We used a machine-learned model to estimate what the named method would give for every value below; these are not calculations or measurements. Some random noise has been added.

Question: For one Hf atom in an interstitial position directly beside a substitutional Be atom in germanium, what is the defect-pair binding energy (all species neutral, positive for attraction) in ML-HSE06? Answer: about 2.03 eV.
Note on one Cr atom in place of a host Si atom paired with an interstitial Zn atom at nearest-neighbour distance in Si: pair dissociation energy (energy needed to split the neutral pair into isolated neutral defects) with ML-HSE06 is 3.5 eV.
This section concerns a single Pd interstitial at the Zr2Cu/Si(111) interface (remark: an idealized interface), whose energy of segregation (dopant at the optimal interface site minus dopant in the semiconductor) in ML-r2SCAN is -1.75 eV.
For an interface between Al and Ge(111) containing the As_Ge substitutional defect (remark: an idealized interface), we find the ML-r2SCAN interface segregation energy (lowest-energy interface site minus semiconductor bulk site) to be -1.7 eV.
ML-r2SCAN dopant segregation energy (best interface site relative to the semiconductor interior, negative if the interface is preferred) for interstitial F sitting between the V3Ge (relaxed from COD 1538974) film and the SiGe(001) surface (remark: an idealized interface): about -0.7 eV.
Note that the ML-r2SCAN+rVV10 relaxed work of adhesion for In(101) on CoSi2(110) (fluorite structure) with 0.90 ML of S between them (remark: this method has passed no lab check, and failed one on pairs that react) is 1.2 J/m2.
Q: What is the ML-HSE06 binding energy for one Cl atom in an interstitial position immediately neighbouring an interstitial F atom in CeO2 (Fm-3m) (remark: all defects neutral)? A: about 0.6 eV.
The predicted pair stabilization energy (energy saved by combining two neutral defects into a neutral complex) for Al2O3 (C2/m) with substitutional Ca on the Al site sitting right next to one Pd atom in an interstitial position, using ML-HSE06, is 4.8 eV.
Evaluating the capture energy (drop in energy on adding one neutral interstitial to the neutral cluster) for the Mg2V complex in silicon after capturing one Na atom in an interstitial position with ML-HSE06 gives 1.9 eV.
With ML-r2SCAN+rVV10, the work of separation after relaxation for a film of Al3Sc(111) on B-ended aluminium diboride-type HfB2(0001) with Cr impurities at 5.4e14 cm⁻² at the interface (remark: this method has passed no lab check, and failed one on pairs that react) is about 4.09 J/m2.
With exchange and correlation described by ML-r2SCAN, the segregation energy (energy change on moving the dopant from inside the semiconductor to its most stable interface site) for substitutional Te placed at the Y-on-Si(110) interface (remark: an idealized interface) is about -2.3 eV.
At the ML-HSE06 level, the binding energy (neutral pair relative to its separate neutral parts, positive if bound) for monolayer MoSe2 with the O-on-Se substitution sitting right next to Pd occupying one Mo site is 0.1 eV.
Within the ML-r2SCAN approximation, the interfacial segregation energy for an interface between NiSi and Ge(110) containing an extra Zn atom between lattice sites (remark: an idealized interface) takes the value -2.22 eV.
For the defect-pair binding energy (all species neutral, positive for attraction) for the first-neighbour pair formed by the As monovacancy and substitutional P on the As site in AlAs (F-43m), the ML-HSE06 value is about 0.3 eV.
According to ML-r2SCAN, the segregation energy for an interface between amorphous Sc0.9Si0.1O1.55 and Ge(001) containing Ga substituting for Ge (remark: an idealized interface; a learned potential made the glass) equals -0.7 eV.
In the ML-HSE06 description of a single S2Te2V defect in Si (Fd-3m), the cluster binding energy (isolated neutral vacancy and dopants minus the neutral cluster) is about 11.4 eV.
The value we adopt for the ML-HSE06 pair binding energy of As at a site normally held by N and an interstitial Au atom in adjacent positions in the cubic BN lattice (remark: all defects neutral) is 1.2 eV.
